Predictions of a model fitted to DFT for known or invented materials

Task: estimate the ML-DFT (r2SCAN) result for a neutral Ta vacancy in nickel tantalum oxide Ni2Ta5O9 (P4/mmm) (Ta-rich).
Answer: Δμ_tot 0.0 Bohr magnetons

Q: What does ML-DFT (r2SCAN) give for a neutral Rh vacancy in NbMnRhGa (F-43m) (Rh-rich)?
A: The Δμ_tot is 0.0 Bohr magnetons.

Q: What does ML-r2SCAN+U give for a neutral Ni vacancy in Sr4Ca3Ni3Rh3O19 (R-3m) (Ni-rich)?
A: The Δμ_tot is -2.7 Bohr magnetons.

Task: estimate the ML-DFT (r2SCAN) result for a neutral Si vacancy in MoPt3Si4 (P21/m) (Si-rich).
Answer: Δμ_tot 0.0 Bohr magnetons